Predictions of a model fitted to DFT for possibly hypothetical materials (not calculations).

ML-rev-vdW-DF2 gives rhombohedral Ge2SbNb4 (No. 166) a density of 8.26 g/cm3.
ML-r²SCAN+rVV10 gives H6SeBr2F10 (Pnna) a density of 2.98 g/cm3.